Machine-learning estimates, not calculations

{"compound": "cubic HoRh (100) on top of tetragonal manganese aluminum (001)", "method": "estimated r2SCAN+rVV10", "ideal work of separation [J/m2]": 4.1}
{"compound": "CuPd (110)–barium tungstate (101) interface", "method": "estimated r2SCAN+rVV10", "remark": "this method failed a lab check: a work of adhesion's change between two substrates", "ideal work of separation [J/m2]": 0.6}
{"compound": "cubic FeCo (110) on top of tetragonal lanthanum oxytelluride (101)", "method": "estimated r2SCAN+rVV10", "remark": "this method failed a lab check: work of separation", "ideal work of separation [J/m2]": 1}
{"compound": "P-62m TaN(10-11) on Im-3m Ra(110)", "method": "estimated r2SCAN+rVV10", "ideal work of separation [J/m2]": 1.4}
{"compound": "P63mc ZnS(10-10) [4H polytype] on Cmm2 V2MoO8(010)", "method": "estimated r2SCAN+rVV10", "ideal work of separation [J/m2]": 0.9}
{"compound": "cubic LuMg (111) on top of hexagonal nickel arsenide (10-10)", "method": "estimated r2SCAN+rVV10", "ideal work of separation [J/m2]": 3.5}
{"compound": "hexagonal niobium digermanide (0001) on top of orthorhombic Pd2B (101)", "method": "estimated r2SCAN+rVV10", "ideal work of separation [J/m2]": 2.8}
{"compound": "tetragonal AlInP2 (112) [zincblende (110)] on top of orthorhombic barium magnesium fluoride (010)", "method": "estimated r2SCAN+rVV10", "ideal work of separation [J/m2]": 0.9}
{"compound": "monoclinic lanthanum tantalate (100) on top of cubic rubidium calcium fluoride (110)", "method": "estimated r2SCAN+rVV10", "ideal work of separation [J/m2]": 0.8}
{"compound": "Immm LiC(011) on Pca21 HfO2(100)", "method": "estimated r2SCAN+rVV10", "ideal work of separation [J/m2]": 1.3}
{"compound": "cubic palladium (100) on top of tetragonal Cs2HgO2 (101)", "method": "estimated r2SCAN+rVV10", "remark": "this method failed a lab check: work of separation", "ideal work of separation [J/m2]": 0.9}
{"compound": "Fm-3m Co(110) on I4/mmm HfH2(112)", "method": "estimated r2SCAN+rVV10", "ideal work of separation [J/m2]": 3.2}